At the ML-r²SCAN level, In1 Ni1 Pt2 S2 (P63/mmc) shows a formation energy from the elements of -0.44 eV/atom. At the ML-r²SCAN level, Ba2 O7 Si2 (C2) shows a predicted band gap of 4.21 eV. At the ML-r²SCAN level, B4 Cr4 Ga1 (Immm) shows a modulus of rigidity (G) of 177 GPa. According to ML-HSE06, As4 Si1 Zn2 (I41/amd) has a predicted band gap of 0.50 eV. At the ML-r2SCAN+rVV10 level, a film of CuZn(110) on LaAlO3(11−20) (rhombohedral perovskite structure) (remark: this method failed a lab check) shows an ideal work of separation of 0.97 J m⁻². According to ML-r2SCAN+rVV10 with HSE06 band edges, a vacancy on the O sublattice in As2 Ba5 O2 (Ima2) (at the allowed chemical potentials that minimize its formation energy) (remark: further charges may be stable) has a formation energy (EF = Eg/2) of 0.18 eV. According to ML-r2SCAN+rVV10, SiH9C8 (P21/c) has a hole eff. mass of 4.6 m_0. According to ML-HSE06, Se52Sb27As21 glass (remark: a learned potential made the glass) has a predicted Eg (without band tails) of 1.86 eV. According to ML-r²SCAN, C1 K5 O3 Se3 Tl1 (P-1) has an effective mass of electrons of 0.61 m_0. At the ML-r2SCAN+rVV10 level, a film of Cu3Au(111) on SnO2(100) (rutile structure) (remark: this method failed a lab check) shows an ideal work of separation of 1.19 J m⁻². At the ML-r2SCAN and r2SCAN+rVV10 level, S1 Sr3 Te2 (P-3m1) shows a static k value of 10.7. According to ML-r²SCAN, a single Sb ↔ Sc site swap in N1 Sb3 Sc5 (P63/mcm) (charge: 0) has a formation energy of a close antisite pair of 5.07 eV. At the ML-r2SCAN with HSE06 band edges level, F on O's site in Ge3O4 (P42/mbc) (remark: further charges may be stable) shows a transition level ε(+1/0) measured from the VBM of 2.20 eV. At the ML-r²SCAN level, UZn4Ag3O3F11 (I41/a) shows a hole eff. mass of 11.0 m_0. According to ML-r2SCAN+rVV10 with HSE06 band edges, single-layer GaTe in contact with Nb(110) (remark: this method failed a lab check) has an electron injection barrier of 0.62 eV. At the ML-RPBE level, the (12-31) Li3 Pd3 Pt2 surface (P-6) shows a RPBE adsorption energy of H of -0.57 eV. According to ML-r2SCAN+rVV10 with HSE06 band edges, interstitial Y in Y2Mg3P4 (P-3m1) (in the growth that favours it most) (remark: further charges may be stable) has a formation energy (EF = Eg/2) of 1.29 eV. At the ML-r2SCAN+rVV10 level, the (100) ordered Cd0.75Zn0.25Se surface (P-43m) shows a surface energy σ of 0.60 J m⁻². According to ML-r²SCAN, Ba1 Cd2 S3 (Pmmn) has a r2SCAN electronic dielectric constant of 5.60. According to ML-r²SCAN, HgZn2Te3 (Imm2) has a hole eff. mass of 0.43 m_0. According to ML-r²SCAN, HfO2-MgO-TiO2-SiO2 glass (molar ratio 64:17:14:5) (remark: a learned potential made the glass) has a static dielectric constant of 18.2. According to ML-r²SCAN, the (101) Be2 Mo2 Th1 surface (Fddd) has a surface energy σ of 1.93 J m⁻². According to ML-r2SCAN+rVV10, Sc2O3-La2O3 glass (molar ratio 60:40) (remark: a learned potential made the glass) has an E of 107 GPa. According to ML-r²SCAN, Rb2Ru4ZnSn3 (P-4m2) has a formation energy from the elements of 0.04 eV/atom. According to ML-r²SCAN, a single F ↔ O site swap in F1 O3 Sr1 V1 (R3) (charge: 0) has a formation energy of a close antisite pair of 1.25 eV. At the ML model of a learned potential level, Se70As24Al6 glass shows a mass density of 4.16 g/cc. At the ML-r²SCAN level, MoNi3 on AlAs(001) shows an interfacial energy σ of 0.96 J m⁻². At the ML-r2SCAN with HSE06 band edges level, AuCu3 on AlGaN2(000-1) (remark: this method failed a lab check) shows an electron injection barrier of 3.03 eV. According to ML-HSE06 + SOC, the Ge0.25Si0.75/Ge0.6875Si0.3125 interface, (001) orientation, at the in-plane lattice constant of Si0.1875Ge0.8125 (remark: this method failed a lab check) has a conduction band step from Si0.75Ge0.25 to Si0.3125Ge0.6875 of 0.43 eV. At the ML-r2SCAN with HSE06 band edges level, As on O's site in Ag2PO3F (C2/c) (in the growth that favours it most) (remark: further charges may be stable) shows a formation energy (EF = Eg/2) of 4.59 eV. At the ML-r2SCAN+rVV10 level, a film of Tl(0001) on VN(110) (rock salt structure) (remark: this method failed a lab check) shows an ideal work of separation of 1.46 J m⁻². According to ML-r²SCAN, a dilute Ir impurity in A15 W has a solution energy relative to the elemental solute of -0.27 eV.